Estimated by a model fitted to DFT

According to estimated r2SCAN+rVV10, CsCl-type HoHg (100)/tetragonal K₂PtCl₄ (201) (remark: this method failed a lab check: work of separation) has a work of separation of 1.87 J m-2. According to estimated r2SCAN+rVV10, P42/mnm GeO2(110) on F-43m GaSb(110) has a work of separation of 0.9 J m-2. According to estimated r2SCAN+rVV10, Fm-3m Ag(100) on Pm-3m PrCd(111) has a work of separation of 1.94 J m-2. At the estimated r2SCAN+rVV10 level, cubic YbHg (110)/α-Po (100) shows a work of separation of 1.53 J m-2. At the estimated r2SCAN+rVV10 level, P-3m1 Mg3Sb2(10-11) on I222 Ag2BaSnSe4(010) shows a work of separation of 0.43 J m-2. According to estimated r2SCAN+rVV10, α-Ti₃SiC₂ (0001)/hexagonal LaCu₂ (0001) has a work of separation of 3.71 J m-2. According to estimated r2SCAN+rVV10, hexagonal Ru (0001)/monoclinic Cu₂GeSe₃ (010) (remark: this method failed a lab check: work of separation) has a work of separation of 2.25 J m-2. At the estimated r2SCAN+rVV10 level, hexagonal Zr (0001)/tetragonal Ti₄O₅ (101) shows a work of separation of 3.28 J m-2. According to estimated r2SCAN+rVV10, P42/mnm MnF2(110) on Fm-3m SrS(100) has a work of separation of 0.71 J m-2. According to estimated r2SCAN+rVV10, cubic BaSnO₃ (110)/orthorhombic Sr₂PdO₃ (001) has a work of separation of 0.92 J m-2. According to estimated r2SCAN+rVV10, fcc Pt (100)/L10 NbIr (100) has a work of separation of 5.49 J m-2. At the estimated r2SCAN+rVV10 level, P63/mmc TaS2(0001) on Fm-3m Th(100) shows a work of separation of 2.46 J m-2. According to estimated r2SCAN+rVV10, tetragonal PdHg (111)/tetragonal K₂HgO₂ (001) (remark: this method failed a lab check: work of separation) has a work of separation of 0.55 J m-2. At the estimated r2SCAN+rVV10 level, cubic Ir (111)/TiO₂ (101) (P4₂/mnm) (remark: this method failed a lab check: work of separation) shows a work of separation of 1.73 J m-2. At the estimated r2SCAN+rVV10 level, cubic LaRu₂ (111)/cubic LaNi₂ (111) shows a work of separation of 3.28 J m-2. At the estimated r2SCAN+rVV10 level, Pb (001)/ZrSi₂ (001) (C49 structure) (remark: this method has passed no lab check, and failed one on pairs that react) shows a work of separation of 1.17 J m-2.